Estimated by a model fitted to DFT

Calculations on C on Hf's site next to Na on Si's site in HfSiO4 (I41/amd) with estimated HSE06 yield a binding energy with the Fermi level at the conduction band's bottom of -1.96 eV. Calculations on a complex of Nb on the Zn site and a Fe atom at an interstitial site in zincite (ZnO) with ML-estimated HSE06 yield a binding energy with pair and constituents neutral of 0.23 eV. Calculations on Lu occupying one Hf site in the first coordination shell of an interstitial C atom in monoclinic HfO2 with surrogate HSE06 yield a binding energy in the neutral charge state of 3.17 eV. With ML-predicted HSE06, we obtain for a complex of sodium replacing a gallium atom and a nitrogen vacancy in wurtzite GaN an energy released by the reaction Na_Ga(-2) + v_N(+1) → Na_Ga–v_N(-1) of 2.09 eV.